ML estimates

formula & space group & functional & stiffness coefficient c44 [GPa] \\
\hline
K4In2Se11 & P-1, No. 2 & ML-r2SCAN+rVV10 & 10 \\
La3ScMg4 & P4/mmm, No. 123 & ML-r2SCAN & 38 \\